Estimates only: a machine-learned model predicted what each named method would give, and no value below is a calculation or measurement. Some random noise has been added.

Result for zinc-blende BAs containing the P-on-As substitution and the Cu_i defect as nearest neighbours, estimated HSE06 level, pair binding strength (energy by which the neutral pair lies below its separate neutral constituents): 0.8 eV.
The short answer is that the estimated r2SCAN+rVV10 work of adhesion (energy per area to part the interface into relaxed surfaces, leaving the impurity where the energy is lower) for Sn(100) on CoSi(110) (FeSi structure) with 8.6 atoms of N per square nanometre where the two meet (remark: this method has passed no lab check, and failed one on pairs that react) is 1.87 J/m².
Modelling interstitial Mn at the boundary between Si(110) and a film of Ga (remark: an idealized interface) with estimated r2SCAN, one finds that the segregation energy per atom (most stable interface position minus a position inside the semiconductor) is -1.9 eV.
What does estimated HSE06 give for the pairwise binding energy of the nearest-neighbour pair of an interstitial Nb atom and one H atom in an interstitial position in cubic BN (remark: all defects neutral)? 1.57 eV.
According to estimated HSE06, the binding energy (neutral pair relative to its separate neutral parts, positive if bound) for Ru at a site normally held by Si with the Re_Si substitutional defect as its nearest neighbour in SiGe equals about 0.48 eV.
At the estimated HSE06 level, the binding energy for Sn on a host lattice site in the first coordination shell of the Au_i defect in Ge (remark: all defects neutral) is about 0.4 eV.
The estimated HSE06 value of the neutral-state binding energy for interstitial Zr directly beside Nb at an interstitial site in crystalline InGaZnO4, with Ga and Zn ordered in rows is -0.3 eV.
Using estimated HSE06, we find that the binding energy (neutral pair relative to its separate neutral parts, positive if bound) for a complex of Mg on the Ga sublattice and an extra Au atom between lattice sites at nearest-neighbour separation in GaAs (F-43m) is 1.1 eV.
Note that the estimated r2SCAN segregation energy per dopant atom for the N_i defect at the interface between HfGe2 and Si(110) (remark: an idealized interface) is -2.23 eV.
